These notes report only estimates from a machine-learned model of what the named methods would give, not calculations or measurements. Some random noise has been added.

In the case of IrO2 (100) covered first with 4.7 atoms/nm² of sulfur and then with Au (001) (remark: not checked against measurements), the relaxed separation work (lower of the values for leaving the impurity on the film or on the substrate) from surrogate r²SCAN is 0.5 J/m2.
Checked the surrogate r²SCAN interfacial work of separation (both surfaces relaxed, impurity retained by the one that binds it more strongly) for Au (001) on LiTaO3 (10-10) with 0.41 ML of chromium where the two meet (remark: not checked against measurements) and got about 0.9 J/m2.
In surrogate r²SCAN, the work of separation (relaxed separated slabs minus the joined interface, per unit area, with the impurity on its preferred side) associated with the Al (111)/MgB-ended MgB2 (10-14) junction incorporating 1/2 ML of chromium (remark: not checked against measurements) is 3.16 J/m2.
The relaxed work of separation (cost per unit area of detaching the film, with the impurity on the more favourable face) that surrogate r2SCAN+rVV10 assigns to Cu (111) on N-ended tungsten carbide-type TaN (0001) with 11.5 nitrogen atoms per square nanometre between them (remark: this method has passed no lab check, and failed one on pairs that react) is about 0.3 J/m2.
With exchange and correlation described by surrogate r2SCAN+rVV10, the work of separation for the Ag (111)/tetragonal zirconia-type HfO2 (101) boundary decorated with a sheet density of 8.9e14 fluorine atoms per cm² (remark: this method failed a lab check: a work of adhesion's change between two substrates) is 1.7 J/m2.
At the surrogate r2SCAN+rVV10 level, the relaxed separation work (lower of the values for leaving the impurity on the film or on the substrate) for an interface holding an amount of boron equivalent to 0.20 ML between TiAl (101) and AlF3 (01-12) (remark: this method failed a lab check: a work of adhesion's change between two substrates) is about 0.87 J/m2.
The surrogate r²SCAN result for the film-substrate work of separation (including relaxation, with the impurity remaining on the surface where it is more stable) of a layer of Sn (100) on a substrate of ZrN (110) with 13.5 atoms of sulfur per square nanometre sandwiched between them (remark: not checked against measurements) is about 0.22 J/m2.
We report the surrogate r²SCAN work of adhesion (energy per area to part the interface into relaxed surfaces, leaving the impurity where the energy is lower) for NiAl (110)/LaAlO3 (10-10) with an amount of hydrogen equivalent to 0.58 ML between film and substrate (remark: not checked against measurements) as 0.5 J/m2.
Entry for a film of Tl (0001) on MoSi2 (101) with boron at 13.8 atoms per nm² at the interface (remark: this method has passed no lab check, and failed one on pairs that react): surrogate r2SCAN+rVV10 relaxed work of adhesion = 0.8 J/m2.
